Machine-learning estimates, not calculations

We ran surrogate r2SCAN+rVV10 on a tetragonal NbPd3(101)/monoclinic Y2Si2O7(010) stack (remark: this method failed a lab check: work of separation) and found that its work per unit area to separate the interface into two free surfaces is 2.2 J/m^2.
When a L12 VIr3(111)/tetragonal Ir3Si(101) stack is calculated with surrogate r2SCAN+rVV10, the work per unit area to separate the interface into two free surfaces is 5.68 J/m^2.
When a bcc Mo(100)/orthorhombic Ti9Se2(100) stack is calculated with surrogate r2SCAN+rVV10, the work per unit area to separate the interface into two free surfaces is 5.31 J/m^2.
We ran surrogate r2SCAN+rVV10 on an orthorhombic PdSi(011)/cubic LaPd3(100) stack and found that its work per unit area to separate the interface into two free surfaces is 3.49 J/m^2.
When an orthorhombic Sr2PdO3(001)/hexagonal CaAgAs(0001) stack is calculated with surrogate r2SCAN+rVV10, the work per unit area to separate the interface into two free surfaces is 0.8 J/m^2.
We ran surrogate r2SCAN+rVV10 on a hexagonal SrPd5(11-21)/α-V3S(101) stack and found that its work per unit area to separate the interface into two free surfaces is 3.71 J/m^2.
When a fcc Ag(100)/monoclinic Cu2SiS3(010) stack is calculated with surrogate r2SCAN+rVV10 (remark: this method failed a lab check: work of separation), the work per unit area to separate the interface into two free surfaces is 1.06 J/m^2.
When Si2N2O(110) with a La(001) overlayer is calculated with surrogate r2SCAN+rVV10 (remark: this method failed its lab check), the reversible work per unit area to separate the interface into two free surfaces is 2.53 J/m^2.